Q: What does ML-r²SCAN+U give for MoMg2F8 (#223)?
A: The maximum longitudinal phonon frequency at the Gamma point is 686 cm-1.

Q: What does ML-r²SCAN+U give for MnNiAs2O6 (#147)?
A: The maximum longitudinal phonon frequency at the Gamma point is 858 cm-1.